## Ba$_{2}$SeS (space group R$\bar{3}$m), Eu$_{\mathrm{Ba}}$, in the growth limit that most favours this defect
ML-r2SCAN+rVV10 with HSE06 band edges results
remark: further charges may be stable
formation energy with the Fermi level at midgap: 0.1 eV

## YGeF$_{7}$ (space group C222$_{1}$)
ML-DFT-r2SCAN results
G-modulus: 40 GPa

## amorphous Ga80Sr20 oxynitride with 34% N
an ML model of a learned potential results
density ρ: 4.4 g/cm³

## HgZn7Se8 (space group F-43m), Zn vacancy, in the growth that favours it most
ML-r2SCAN with HSE06 band edges results
remark: further charges may be stable
formation energy with the Fermi level at midgap: 1.1 eV

## La18Au7N7 (space group P63/mcm)
ML-r2SCAN+rVV10 results
plasma frequency: 1.8 eV

## CdSnS$_{2}$ (space group F222), neutral V$_{\mathrm{S}}$, under sulfur-rich conditions
ML-r2SCAN+rVV10 results
formation energy: 2.3 eV

## Ga(OH)$_{2}$·H$_{2}$O (010) surface (space group P1)
ML-DFT-PBEsol results
surface energy per unit area: 0.3 J m-2

## LiCuAl$_{2}$S$_{4}$ (20$\bar{2}$1) surface (space group P$\bar{3}$m1)
ML-DFT-r2SCAN results
VBM depth below vacuum: 5.2 eV